Estimates from a network trained on simulations for known or invented materials (not simulated directly)

crystal; symmetry; functional; remark; maximum zone-center phonon frequency (no LO-TO splitting) [cm^-1]
NaDy(CO3)2; C2/c; ML-DFT (r2SCAN); without LO-TO splitting; 1558